Estimates for ideal, clean interfaces

Within ML-estimated r²SCAN+rVV10, C2/m Nb₆C₅(021) deposited on Pm3̄m MgPd(110) is found to have a work of separation of 2.51 J/m².

Within ML-estimated r²SCAN+rVV10, Pm3̄m NiAl(110) deposited on P6₃/mmc Nd(0001) is found to have a work of separation of 2.69 J/m².

Cmcm TaB(010) deposited on P4₂/mnm ZnSb₂O₆(100) was studied in ML-estimated r²SCAN+rVV10 (remark: this method failed a lab check: work of separation), where its work of separation equals 4.39 J/m².

R3̄m Y₂C(0001) deposited on P6̄m2 GaSe(0001) was studied in ML-estimated r²SCAN+rVV10 (remark: this method failed a lab check: work of separation), where its work of separation equals 2.03 J/m².

Within ML-estimated r²SCAN+rVV10, the Ru(0001)/brookite-structured TiO₂(110) interface (remark: this method failed a lab check: a work of adhesion's change between two substrates) is found to have a work of separation of 1.43 J/m².

Within ML-estimated r²SCAN+rVV10, P6₃/mmc Nb₂GaC(0001) deposited on P6₃/mmc Ti(101̄1) is found to have a work of separation of 4.59 J/m².

R3m RbIO₃(112̄0) deposited on I4₁/a CaZnF₄(112) was studied in ML-estimated r²SCAN+rVV10, where its work of separation equals 0.73 J/m².

Within ML-estimated r²SCAN+rVV10, Pm-3m HoRh(111) on Pm-3m FeRh(111) is found to have a work of separation of 3.91 J/m².

Fd3̄m TiW(100) [bcc (100)] deposited on P4₂/mnm IrO₂(100) was studied in ML-estimated r²SCAN+rVV10, where its work of separation equals 5.62 J/m².

Fm3̄m NbC(100) deposited on R3̄ Mo₃Te₄(101̄1) was studied in ML-estimated r²SCAN+rVV10, where its work of separation equals 0.97 J/m².

Imm2 Cu2GeTe3(010) on P-3m1 SrMg2N2(10-11) was studied in ML-estimated r²SCAN+rVV10 (remark: this method failed a lab check: work of separation), where its work of separation equals 0.67 J/m².

Fm3̄m Au(100) deposited on P2₁/c NdSe₂(100) was studied in ML-estimated r²SCAN+rVV10 (remark: this method failed a lab check: work of separation), where its work of separation equals 1.1 J/m².